Estimates from a network trained on simulations for known or invented materials:

compound, space group, system, method, remark, result
P4/nmm PbClF(001) on Fm-3m CsH(100), -, -, ML-r²SCAN+rVV10 with HSE06 band edges, -, valence offset (film less substrate) -3.82 eV
β-Al0.25In0.25Ga1.5O3/β-In0.25Ga1.75O3 heterojunction on a (010) β-Y0.25In0.25Ga1.5O3 substrate, -, -, an ML model of a dielectric-dependent hybrid + spin-orbit coupling, this method failed a lab check, electron barrier from the first layer into the second -0.21 eV
HgSe2, C2/m, (100) surface, ML-r²SCAN+rVV10, -, ionization potential 5.24 eV
NaNdHfMnO6, "P3, trigonal", -, ML-HSE06, 4f levels left out, predicted band gap 3.57 eV
SrMgMn4V2O12, "P-1, triclinic", -, ML-r²SCAN+U, without LO-TO splitting, top optical phonon 837 cm⁻¹
Hf4MoC3As2, "R-3m, rhombohedral", "neutral As monovacancy, As-rich regime", ML-r2SCAN, -, defect formation energy 2.44 eV
Cr(110) bonded to Si-terminated La2SiO5(010) (X1 oxyorthosilicate structure), -, -, ML-r²SCAN+rVV10 with HSE06 band edges, -, electron barrier 1.84 eV
SrCaSn(100)/InVO4(010), -, -, ML-r²SCAN+rVV10 with HSE06 band edges, -, valence offset (film less substrate) 3.72 eV